Neural-network predictions for materials that may not exist (not first-principles results)

Compound & Theory & Remark & Result \\
\hline
amorphous Mg–C–O–H (12 at.% Mg, 33 at.% C, 16 at.% O and 39 at.% H, 2.504 g/cc) & ML-r2SCAN+rVV10 & a learned potential made the glass & per-atom formation energy -0.55 eV/atom \\
Sb$_2$S$_2$Se bilayer & ML-r2SCAN+rVV10 & this method failed a lab check & work of separation W$_{sep}$ 0.297 J/m^2 \\
BiS$_2$ bilayer & ML-r2SCAN+rVV10 & this method failed a lab check & work of separation W$_{sep}$ 0.374 J/m^2 \\
tetragonal BaTiO$_3$(110) on top of SrIn$_2$P$_2$(0001) & ML-r2SCAN+rVV10 with HSE06 band edges & - & valence band lineup (BaTiO$_3$ measured from SrIn$_2$P$_2$) -2.99 eV \\